compound, theory, remark, result
BaMg2As2(0001)/Ga2Te5(101) interface, ML-r2SCAN+rVV10 with HSE06 band edges, -, barrier height for holes going from BaMg2As2 to Ga2Te5 0.30 eV
BaMgF4(010)/Ag2SiO3(001) interface, ML-r2SCAN+rVV10 with HSE06 band edges, -, barrier height for holes going from BaMgF4 to Ag2SiO3 -3.82 eV
InSe(0001) [P63/mmc]/PbCl2(001) interface, ML-r2SCAN+rVV10 with HSE06 band edges, -, barrier height for holes going from InSe to PbCl2 1.58 eV
K3AuO(110)/Ag2MoO4(111) interface, ML-r2SCAN+rVV10 with HSE06 band edges, -, barrier height for holes going from K3AuO to Ag2MoO4 1.31 eV
WO3(001)/GeSb2Te4(0001) interface, ML-r2SCAN+rVV10 with HSE06 band edges, -, barrier height for holes going from WO3 to GeSb2Te4 -2.42 eV
R-3m NaHF2(01-12) on P-3m1 HfS2(0001), ML-r2SCAN+rVV10 with HSE06 band edges, -, barrier height for holes going from NaHF2 to HfS2 -3.00 eV
Fm-3m NaF(100) on Pna21 ZnGeN2(100), ML-r2SCAN+rVV10 with HSE06 band edges, -, barrier height for holes going from NaF to ZnGeN2 -4.15 eV
TiS3(001)/AlGaAs2(112) [zincblende (110)] interface, ML-r2SCAN+rVV10 with HSE06 band edges, -, barrier height for holes going from TiS3 to AlGaAs2 -0.47 eV
Nd2O2Se(0001)/tetragonal HfO2(001) interface, ML-r2SCAN+rVV10 with HSE06 band edges, 4f levels left out, barrier height for holes going from Nd2O2Se to HfO2 2.67 eV
ZrCoBi(110)/cubic ZnS(110) interface, ML-r2SCAN+rVV10 with HSE06 band edges, -, barrier height for holes going from ZrCoBi to ZnS 1.56 eV
KMgF3(100)/Y2SiO5(10-1) interface, ML-r2SCAN+rVV10 with HSE06 band edges, -, barrier height for holes going from KMgF3 to Y2SiO5 -2.37 eV
B(01-12)/Si2N2O(110) interface, ML-r2SCAN+rVV10 with HSE06 band edges, -, barrier height for holes going from B to Si2N2O 3.09 eV
"SrNb2O6(010)/tetragonal GeO2(100) interface, fit 2", ML-r2SCAN+rVV10 with HSE06 band edges, -, barrier height for holes going from SrNb2O6 to GeO2 -0.05 eV
CuBS2(101)/SiS2(110) interface, ML-r2SCAN+rVV10 with HSE06 band edges, -, barrier height for holes going from CuBS2 to SiS2 2.03 eV
P63mc AlN(0001)A on Pa-3 MgSe2(100), ML-r2SCAN+rVV10 with HSE06 band edges, -, barrier height for holes going from AlN to MgSe2 -2.14 eV
TlErS2(0001)/BAsO4(100) interface, ML-r2SCAN+rVV10 with HSE06 band edges, 4f levels left out, barrier height for holes going from TlErS2 to BAsO4 6.32 eV